Compound  Symmetry  Method  Fröhlich α (electrons)
filled skutterudite Ru₄ThP₁₂  -  ML-r²SCAN  0.5
V₂ZrSrO₈  C2/m  ML-r²SCAN  4
Ag₃BSeS₂  R3̄  ML-r²SCAN  0.9
La2O3  R-3c  ML-r²SCAN  2.3
Nb₂Ni₂O₇  P1̄  ML-r²SCAN  3.6
Cs2Cu2MgI6  P21/m  ML-r²SCAN+rVV10 and r²SCAN  2.1
Cd₂Zn₆SeS₇  Pmn2₁  ML-r²SCAN  0.6
H₂₀C₃Se₃N₄O₄  P1̄  ML-r²SCAN  5